Calculated results with some random noise added

approximate HSE06 gives F on O's site next to Hf on Al's site in θ-Al2O3 a binding energy (Fermi level at the conduction band's bottom) of 1.69 eV.
approximate HSE06 predicts that the nearest-neighbour configuration of the Re_Mo substitutional defect and an extra H atom between lattice sites in 2H-MoS2 (remark: the donor level of Re_Mo is probably too deep) has a binding energy associated with Re_Mo(0) + H_i(0) → Re_Mo–H_i(0) of 0.88 eV.
approximate HSE06 predicts that substitutional Sc on the Hf site next to the Ti-on-Hf substitution in Hf0.5Zr0.5O2 in hafnia's polar orthorhombic form, with Hf and Zr in alternate (001) planes (remark: the host may rearrange around Sc_Hf–Ti_Hf(+2); the host may rearrange around Sc_Hf(+1)) has an energy lowering upon pairing, Sc_Hf(+1) + Ti_Hf(+1) → Sc_Hf–Ti_Hf(+2) of 0.07 eV.
approximate HSE06 gives a C_N substitution paired with C substituting for N in sinoite (Si2N2O) a fixed-charge binding energy (q = +2) of 0.87 eV.